Calculated results with some random noise added

Compound; Symmetry; Case; Method; Remark; Result
rutile GeO2; -; As_Ge-V_Ge complex; approximate HSE06; "the host may rearrange around As_Ge–v_Ge(0); As_Ge–v_Ge can rearrange into a lower defect"; E(0/-2) − E_VBM 1.35 eV
zircon (ZrSiO4); -; vacancy on the O sublattice and a vacant Si site side by side; approximate HSE06; v_O–v_Si can rearrange into a lower defect; energy of the -2/-3 transition above the valence band top 5.97 eV
α-Al2O3; -; carbon at an oxygen site paired with magnesium substituting for aluminum; approximate HSE06; the host may rearrange around C_O–Mg_Al(+3); +3/+2 level relative to the VBM 2.18 eV
rock-salt MgO; -; nearest-neighbor pair of a vacancy on the O site and substitutional Sc on the Mg sublattice; approximate HSE06; -; (+3/+2) level measured from the valence band maximum 1.94 eV
zinc-blende GaAs; -; Zn-on-Ga substitution and an empty As lattice site on neighbouring sites; approximate HSE06; -; transition level above valence band (+2/0) 0.58 eV
α-quartz SiO2; -; Ge on Si's site next to interstitial O; approximate HSE06; -; +2/+1 level, VBM-referenced 0.47 eV
HfO2; Pca21; single La atom replacing Hf as a nearest neighbour of the Si_Hf substitutional defect; approximate HSE06; "the host may rearrange around La_Hf–Si_Hf(+1); the host may rearrange around La_Hf–Si_Hf(+2)"; E(+2/+1) − E_VBM 0.43 eV
β-Si3N4; -; magnesium atom occupying a silicon site; approximate HSE06; -; -1/-2 thermodynamic level (from VBM) 1.74 eV
hexagonal La2O3; -; F on O's site next to a vacancy of La; approximate HSE06; "the host may rearrange around F_O–v_La(0); F_O–v_La can rearrange into a lower defect"; 0/-2 thermodynamic level (from VBM) 1.65 eV
BN; F-43m; C-on-N substitution as a nearest neighbour of a vacancy left by a missing B atom; approximate HSE06; C_N–v_B can rearrange into a lower defect; ε(-1/-2) above the valence band maximum 2.56 eV
4H-SiC; P63mc; one F atom in an interstitial position next to substitutional N on the C site; approximate HSE06; -; transition level above valence band (+2/0) 0.71 eV
β-Ga2O3; -; Zr on Ga's site next to a vacancy of Ga; approximate HSE06; "Zr_Ga–v_Ga(+2) can rearrange into a lower defect; the host may rearrange around Zr_Ga–v_Ga(+2); the host may rearrange around Zr_Ga–v_Ga(+1); Zr_Ga–v_Ga can rearrange into a lower defect"; transition level above valence band (+2/+1) 1.03 eV
hafnon, HfSiO4; -; Y_Hf-V_O complex; approximate HSE06; -; E(-2/-3) − E_VBM 7.18 eV
zinc-blende AlAs; -; nearest-neighbour configuration of O substituting for As and O at a site normally held by As; approximate HSE06; "the host may rearrange around O_As–O_As(0); the host may rearrange around O_As–O_As(-2)"; (0/-2) level measured from the valence band maximum 2.26 eV
zinc-blende GaSb; -; vacancy of Sb next to interstitial H; approximate HSE06; "v_Sb–H_i(-1) can rearrange into a lower defect; v_Sb–H_i(-3) can rearrange into a lower defect; v_Sb–H_i can rearrange into a lower defect; at or just beyond a band edge in HSE06"; -1/-3 ionization level above the VBM 0.86 eV
alpha-BeO; -; Li_Be substitutional defect with F substituting for O as its nearest neighbour; approximate HSE06; -; energy of the 0/-2 transition above the valence band top 9 eV
silicon; -; C_Si substitutional defect as a nearest neighbour of C substituting for Si; approximate HSE06; -; location of ε(0/-1) above the valence band edge 0.41 eV